BeAg2SiO4 [Pca21] was studied in ML-r2SCAN+U, where its vib. free energy (200 K) equals 62.5 meV per atom.